Estimated by a model fitted to DFT

wurtzite beryllia, N replacing O complexed with Li replacing Be by surrogate HSE06 -> pair binding energy for Li_Be^- + N_O^0 -> (Li_Be–N_O)^- (positive = bound) 0.1 eV
rhombohedral LAO (R-3c), F interstitial complexed with a Cr interstitial by estimated HSE06 -> pair binding energy for Cr_i^0 + F_i^- -> (Cr_i–F_i)^- (positive = bound) 0.42 eV
C (Fd-3m), O on C's site next to interstitial Fe by ML-HSE06 -> pair binding energy for O_C^0 + Fe_i^+ -> (O_C–Fe_i)^+ (positive = bound) 2.99 eV
HZO (Pc), Ti replacing Zr complexed with Mn replacing Zr, an ordered alloy by ML-estimated HSE06 -> pair binding energy for Mn_Zr^3- + Ti_Zr^- -> (Mn_Zr–Ti_Zr)^4- (positive = bound) -0.23 eV